Machine-learned estimates follow: all values approximate what the named method would give, and none is a calculation or measurement. Some random noise has been added.

Checked the ML-r2SCAN+rVV10 relaxed work of adhesion for Pd-ended delafossite-type PdCoO2(0001) covered first with 6.1 atoms/nm² of Zr and then with Pd(001) (remark: this method has passed no lab check, and failed one on pairs that react) and got 4.04 J/m².
Density functional theory with ML-r2SCAN puts the interfacial work of separation (both surfaces relaxed, impurity retained by the one that binds it more strongly) for an overlayer of Nb(110) on S-ended 211 MAX-type Ti2SC(0001) with 7.9e14 F atoms per square centimetre at the buried interface (remark: not checked against measurements) at 0.03 J/m2.
This section concerns HfO2(110) (polar orthorhombic hafnia structure) covered first with 11.6 atoms/nm² of F and then with Bi(0001) (remark: this method failed a lab check: a work of adhesion's change between two substrates), whose interfacial work of separation (both surfaces relaxed, impurity retained by the one that binds it more strongly) in ML-r2SCAN+rVV10 is 1.57 J/m².
ML-r2SCAN puts the relaxed work of adhesion for the Ru(0001)-on-V-ended VB2(0001) (aluminium diboride structure) interface carrying Cr at 3.7 atoms per nm² (remark: not checked against measurements) at 4.17 J/m².
Evaluating the work of separation (relaxed separated slabs minus the joined interface, per unit area, with the impurity on its preferred side) for a layer of Ni(001) on a substrate of TiO2-ended BaTiO3(001) (cubic perovskite structure) with a sheet density of 1.0e15 B atoms per cm² sandwiched between them (remark: not checked against measurements) with ML-r2SCAN gives 1.9 J/m2.
The relaxed interfacial work of separation that ML-r2SCAN assigns to the Pb(111)/Zr-ended Zr2SnC(0001) (211 MAX structure) stack with 7.3 C atoms per square nanometre between the layers (remark: not checked against measurements) is about 1.13 J/m2.
We consider the interface between Ir(001) and anti-CdI2-type Nb2C(01-11) containing N at 0.17 monolayer coverage (remark: not checked against measurements), for which the ML-r2SCAN relaxed work of separation (cost per unit area of detaching the film, with the impurity on the more favourable face) is 3.60 J/m².
With ML-r2SCAN, the relaxed separation work for the Cr(110)/Ti-ended Ti5Si3(0001) (Mn5Si3 structure) stack with an amount of P equivalent to 1/4 ML between the layers (remark: not checked against measurements) is 2.9 J/m².
